Calculated results with some random noise added

Within approximate HSE06, C on O's site next to Ca on Ga's site in β-Ga2O3 [C2/m] (remark: the host may rearrange around C_O–Ca_Ga(+3); C_O–Ca_Ga(+3) may not be converged) is found to have a pair binding energy for (C_O–Ca_Ga)••• formed from C_O•••• + Ca_Ga′ (energy released on pairing) of 1.37 eV. Sc on Ga's site next to interstitial Be in wurtzite GaN [P63mc] was studied in approximate HSE06, where its pair binding energy for (Sc_Ga–Beᵢ)•• formed from Sc_Ga× + Beᵢ•• (energy released on pairing) equals 0.35 eV. S on O's site next to interstitial Cu in monoclinic HfO2 [P21/c] was studied in approximate HSE06 (remark: a level of S_O–Cu_i may be missing), where its ε(4+/2+) − Ev equals 1.36 eV. Within approximate HSE06, a vacancy of O next to a vacancy of O in alpha-Al2O3 [R-3c] is found to have an Ec − ε(-/2-) of -0.1 eV. An As dopant on a Si site paired with a C vacancy defect in 4H-carborundum was studied in approximate HSE06, where its ε(+/0) − Ev equals 2.88 eV. Within approximate HSE06, a substitutional B dopant paired with a substitutional Ga dopant in elemental silicon is found to have a pair binding energy for (B_Si–Ga_Si)× formed from B_Si′ + Ga_Si′ + 2 h⁺ (energy released on pairing) of 0.17 eV.